{"formula": "hexagonal Hf5Si3(0001)/cubic BaMoO3(100) interface", "xc": "ML-r2SCAN+rVV10", "remark": "this method failed a lab check", "W_sep [J/m²]": 3.35}
{"formula": "trigonal SrMg2Bi2(0001)/cubic Na3OCl(100) interface", "xc": "ML-r2SCAN+rVV10", "remark": "this method failed a lab check", "W_sep [J/m²]": 1.20}
{"formula": "tetragonal RbAgO(100)/rhombohedral Bi2Te2Se(0001) interface", "xc": "ML-r2SCAN+rVV10", "remark": "this method failed a lab check", "W_sep [J/m²]": 0.26}
{"formula": "cubic YB6(110)/orthorhombic CaZrO3(001) interface", "xc": "ML-r2SCAN+rVV10", "remark": "this method failed a lab check", "W_sep [J/m²]": 2.12}